# ML estimates for possibly hypothetical materials

ML-DD-RSH-CAM with spin-orbit coupling predicts that AlSnPO6 in P312 has an estimated band gap of 6.07 eV.